The ML-estimated highest phonon frequency of Li2Pr2Sn3 (room temperature) is 5.4 THz.